Within ML-r2SCAN meta-GGA, Ca₂MgN₂ (I4/mmm) is found to have an integrated IR intensity (strongest peak) of 1807 km/mol.
Within ML-r2SCAN shifted to the HSE06 gap, NiBiO₂F (P2₁/m) is found to have an absorption coefficient at 589 nm from direct transitions of 0.0 per μm.
LaYb₃S₆ (P2₁/m) was studied in ML-r2SCAN+rVV10, where its dip reflectance equals 15.7 %.
Within ML-r2SCAN meta-GGA, LuV₇Ni₆₅Ge₃ (P1̄) is found to have an absolute spin polarisation at the Fermi level of 57.9 %.